Estimates, from a fitted model

# ML-estimated transverse velocity [km·s⁻¹]
BaH2S2: 1.82
In₂Pd₃Se₂ (indium palladium selenide): 1.78
Ni-Co-Zn compound NiCoZn: 2.69
CsInO₂ (cesium indium oxide): 2.09
KCl₀.₄₉Br₀.₅₁: 1.89
GdFeSeO: 2.30
Ga₄Se₃ (gallium selenide): 2.21
LaAgTe₃Hg (space group #63): 1.51
Fe₁.₉₈B₁.₃₂Sn: 3.24
CuGa₂LiSe₄ (copper gallium lithium selenide): 2.24
Zn₂SiLi₂O₅: 3.40
BeGa₂O₄ (beryllium gallium oxide): 4.41
Cs3Sb2I3Br6: 1.28
F₂: 1.38
CaMg(SnO₃)₂: 3.80
SrMn₀.₉₅Zn₀.₀₅Sb₂ (strontium manganese zinc antimonide): 2.22
KI(NH2)2: 1.66
Be₂Ge₂As₃Sb: 3.11
K₈Zn₁₅.₉Cu₂.₁Sb₂₈ (potassium zinc copper antimonide): 1.92
BI₂.₄F₀.₆: 1.06
TiS₀.₀₅Se₁.₉₅: 2.21
Ba₄Yb₂Se₉ (barium ytterbium selenide): 1.85
Al₄.₉₅B₀.₀₅C₃N: 5.9
Li₁₂CaSe₄O₁₉: 3.36
CsN2Sb: 1.88